Surrogate-model predictions

α-Al2O3, nearest-neighbour configuration of one Mo atom in place of a host Al atom and a single La atom replacing Al by ML-predicted HSE06 → binding energy (positive if they attract) (Fermi level at the conduction band's bottom) 0.73 eV
4H-SiC (space group P63mc), nearest-neighbour configuration of substitutional Si on the C site and the In-on-Si substitution by ML-predicted HSE06 → binding energy evaluated at mid-gap -0.36 eV
diamond-cubic Ge (space group Fd-3m), Ga atom occupying a Ge site next to Sb substituting for Ge by estimated HSE06 → association energy for Ga_Ge(-1) + Sb_Ge(+1) → Ga_Ge–Sb_Ge(0) 0.44 eV
wurtzite GaN (space group P63mc), single Mn interstitial with the Na_i defect as its nearest neighbour by surrogate HSE06 → binding energy in the neutral charge state 0.28 eV
β-Ga2O3, substitutional Br on the O site next to a single Zn atom replacing Ga by ML-predicted HSE06 → defect-pair binding energy for Br_O(+1) + Zn_Ga(+1) → Br_O–Zn_Ga(+2) 0.3 eV
alpha-quartz SiO2 (space group P3221), single Cu interstitial paired with As substituting for O at nearest-neighbour distance by ML-HSE06 → complex binding energy for total charge +1 1.27 eV